All values below are estimates from a machine-learned model of what the named method would give, not calculations or measurements. Some random noise has been added.

The surrogate r2SCAN number for the segregation energy (energy change on moving the dopant from inside the semiconductor to its most stable interface site) of the Mg/Si(110) heterointerface hosting the Li_i defect (remark: an idealized interface) is about -0.6 eV.
Result for a single Sb atom replacing Si sitting between the Ti (hcp) film and the Si(110) surface (remark: an idealized interface), surrogate r2SCAN level, dopant segregation energy (best interface site relative to the semiconductor interior, negative if the interface is preferred): -1.38 eV.
For RuO2 (rutile type) on Si(110) with an extra Pt atom between lattice sites at the interface (remark: an idealized interface), the interfacial dopant segregation energy expected from surrogate r2SCAN is -0.90 eV.
Result for interstitial H sitting between the amorphous ErLaO3 film and the Si(001) surface (remark: an idealized interface; a learned potential made the glass), surrogate r2SCAN level, interfacial dopant segregation energy: -1.70 eV.
This section concerns the Bi_Si substitutional defect at the Y5Ge3 (Mn5Si3 type)/Si(001) interface (remark: an idealized interface), whose bulk-to-interface transfer energy (dopant energy at the best interface site minus that in the semiconductor) in surrogate r2SCAN is -1.4 eV.
Going by surrogate r2SCAN, the bulk-to-interface segregation energy for one Al atom in place of a host Si atom at an interface site in the PtSn4/Si(110) stack (remark: an idealized interface) should be about -1.3 eV.
With the surrogate r2SCAN functional, the dopant segregation energy (best interface site relative to the semiconductor interior, negative if the interface is preferred) for an interstitial Ti atom located at the Si(001)/amorphous HfSiO4 boundary (remark: an idealized interface; a learned potential made the glass) works out to 0.0 eV.
